A fitted model's guesses for real and hypothetical materials (not simulated directly):

According to ML-HSE06 + SOC, the CdSe/Ga0.9375In0.0625Sb heterojunction (substrate: GaSb(001)) (remark: this method failed a lab check) has a valence band offset E_v(CdSe) − E_v(In0.0625Ga0.9375Sb) of -1.44 eV.